A fitted model's guesses (not first-principles results)

compound & space group & functional & shear modulus μ [GPa] \\
\hline
Mo$_5$Pt$_3$ & Cmmm & ML-r2SCAN & 127 \\